| Crystal | Space group | System | Functional | Defect formation energy [eV] |
|---|---|---|---|---|
| Na2Bi5AuO11 | R3m | neutral Na vacancy, Na-rich | ML-r²SCAN | 3.75 |
| ThSc2Co9 | R-3m | neutral scandium vacancy, Sc-rich | ML-r²SCAN | 2.48 |
| BaSr3N2H2 | Cm | neutral barium vacancy, Ba-rich | ML-r²SCAN | 3.40 |
| K2Nb4WO9 | Pnnn | neutral tungsten vacancy, W-rich | ML-r²SCAN+U | 1.72 |
| Pb2MgO | Cmcm | neutral magnesium vacancy, Mg-rich | ML-r²SCAN+rVV10 | 2.76 |
| LiHfS2 | Fd-3m | neutral hafnium vacancy, Hf-rich | ML-r²SCAN+rVV10 | 0.87 |
| Sc2(CrO4)3 | R-3c | neutral oxygen vacancy, O-rich | ML-r²SCAN | 3.40 |
| Mn6Ga | C2/m | neutral manganese vacancy, Mn-rich | ML-r²SCAN | 1.08 |
| Ga12Co2Sb8Ru9 | Fm-3m | neutral ruthenium vacancy, Ru-rich | ML-r²SCAN | 0.19 |
| La14Mo5O36 | C2 | neutral oxygen vacancy, O-rich | ML-r²SCAN | 3.74 |
| Na4Li3AgBi8Se16 | R3m | neutral Na vacancy, Na-rich | ML-r²SCAN+rVV10 | 2.49 |
| Sr6Ca2As2S5 | R-3m | neutral sulfur vacancy, S-rich | ML-r²SCAN+rVV10 | 5.49 |
| RhPtGa3 | Immm | neutral Rh vacancy, Rh-rich | ML-r²SCAN | 1.71 |
| LiCa3C20 | Pmmm | neutral calcium vacancy, Ca-rich | ML-r²SCAN | 1.76 |
| SrHfGeO4 | P212121 | neutral oxygen vacancy, O-rich | ML-r²SCAN | 5.29 |
| Zr4Co4Si7 | I4/mmm | neutral zirconium vacancy, Zr-rich | ML-r²SCAN | 3.87 |
| CdB9N | R-3m | neutral N vacancy, N-rich | ML-r²SCAN | 4.89 |
| NbZnCo7Mo8As7 | P-6m2 | neutral arsenic vacancy, As-rich | ML-r²SCAN | 3.02 |
| Li2Ba3ZnAs2S2 | P-3m1 | neutral sulfur vacancy, S-rich | ML-r²SCAN | 5.22 |
| Ca3La2Co4FeO15 | R3m | neutral oxygen vacancy, O-rich | ML-r²SCAN | 0.99 |
| Ca2MnHfO6 | P21/c | neutral O vacancy, O-rich | ML-r²SCAN | 4.15 |
| SrZn | Fdd2 | neutral zinc vacancy, Zn-rich | ML-r²SCAN | 0.62 |
| double perovskite Sr2ZnIrO6 | P21/c | neutral oxygen vacancy, O-rich | ML-r²SCAN | 3.01 |
| LiTi5O4 | P63/mmc | neutral oxygen vacancy, O-rich | ML-r²SCAN | 5.66 |